Estimates from a network trained on simulations for real and hypothetical materials (not calculations)

At the ML model of a dielectric-dependent hybrid + spin-orbit coupling level, the β-Al$_{1.5}$In$_{0.5}$O$_3$/β-Al$_{0.5}$Ga$_{1.5}$O$_3$ heterojunction grown on β-Al$_{0.5}$In$_{0.5}$GaO$_3$($\bar{2}$01) (remark: this method failed a lab check) shows a hole barrier from β-Al$_{1.5}$In$_{0.5}$O$_3$ into β-Al$_{0.5}$Ga$_{1.5}$O$_3$ of -0.17 eV.
At the ML model of a dielectric-dependent hybrid + spin-orbit coupling level, the SrSnO$_3$/Ba$_{0.5}$Pb$_{0.5}$Hf$_{0.5}$Ti$_{0.5}$O$_3$ heterojunction grown on SrHfO$_3$(001) (remark: this method failed a lab check) shows a hole barrier from SrSnO$_3$ into Ba$_{0.5}$Pb$_{0.5}$Hf$_{0.5}$Ti$_{0.5}$O$_3$ of -1.15 eV.
At the ML model of a dielectric-dependent hybrid + spin-orbit coupling level, the β-Al$_{0.25}$Ga$_{1.75}$O$_3$/β-Ga$_2$O$_3$ heterojunction grown on β-AlIn$_{0.25}$Ga$_{0.75}$O$_3$($\bar{2}$01) (remark: this method failed a lab check) shows a hole barrier from β-Al$_{0.25}$Ga$_{1.75}$O$_3$ into β-Ga$_2$O$_3$ of -0.03 eV.
At the ML model of a dielectric-dependent hybrid + spin-orbit coupling level, SrHf0.75Sn0.25O3/KTaO3 on SrZrO3(001) (remark: this method failed a lab check) shows a hole barrier from SrHf$_{0.75}$Sn$_{0.25}$O$_3$ into KTaO$_3$ of -0.58 eV.
According to an ML model of a dielectric-dependent hybrid + spin-orbit coupling, BiLuO3/CaSnO3 on Ba0.5Ca0.5ZrO3(001) (remark: this method failed a lab check) has a hole barrier from BiLuO$_3$ into CaSnO$_3$ of 1.57 eV.
According to an ML model of a dielectric-dependent hybrid + spin-orbit coupling, the PbTiO$_3$/PbSnO$_3$ heterojunction grown on Ba$_{0.5}$Pb$_{0.5}$TiO$_3$(001) (remark: this method failed a lab check) has a hole barrier from PbTiO$_3$ into PbSnO$_3$ of 0.57 eV.
At the ML model of a dielectric-dependent hybrid + spin-orbit coupling level, CaZr0.75Sn0.25O3/Y0.5Bi0.5Ga0.75Lu0.25O3 on KNbO3(001) (remark: this method failed a lab check) shows a hole barrier from CaZr$_{0.75}$Sn$_{0.25}$O$_3$ into Y$_{0.5}$Bi$_{0.5}$Ga$_{0.75}$Lu$_{0.25}$O$_3$ of -1.51 eV.
According to an ML model of a dielectric-dependent hybrid + spin-orbit coupling, the β-Ga$_2$O$_3$/β-Al$_{1.5}$In$_{0.5}$O$_3$ heterojunction grown on β-Al$_{1.5}$Ga$_{0.5}$O$_3$($\bar{2}$01) (remark: this method failed a lab check) has a hole barrier from β-Ga$_2$O$_3$ into β-Al$_{1.5}$In$_{0.5}$O$_3$ of -0.03 eV.